A fitted model's guesses for materials that may not exist.

| compound | space group | system | method | remark | result |
|---|---|---|---|---|---|
| HfGa₃ in contact with ZnO(0001) | - | - | ML-r2SCAN | - | interfacial energy γ -2.27 J m-2 |
| Ba2HoTaO6 | P21/c | - | ML-r2SCAN | without LO-TO splitting | highest optical phonon frequency at Γ 824 cm-1 |
| orthorhombic GaRh₂Ge(101) | Pnma, No. 62 | - | ML-r2SCAN | - | surface energy per unit area 1.40 J m-2 |
| GaSb/CdSSe (Se content 56.25%) heterostructure, coherently strained to (001)-oriented GaSb | - | - | ML-HSE06 with spin–orbit coupling | this method failed a lab check | CBO (CdS₀.₄₃₇₅Se₀.₅₆₂₅ − GaSb) -0.60 eV |
| triclinic C₁₀H₁₄ScO₉ | P1̄, No. 2 | - | ML-r²SCAN+rVV10 | - | CBM effective mass 8.9 m_e |
| MgCa2O3 | Pnma | at 300 K | ML-r2SCAN | - | phonon thermal conductivity of the isotopically pure crystal 8.3 W/(m·K) |
| monoclinic HfHgAg₂Te₂S₂ | C2, No. 5 | - | ML-r²SCAN+rVV10 | - | hole eff. mass 0.79 m_e |
| melt-quenched amorphous Sn₀.₇₈In₀.₁₃Hf₀.₀₉Ox | - | - | ML-r²SCAN+rVV10 | a learned potential made the glass | density (d) 6.88 g/cm³ |